Estimated by a model fitted to DFT

ML-r²SCAN+rVV10 gives I4/mmm HfH2(112) on Pm-3m SrMg(100) a W_sep of 1.94 J/m^2.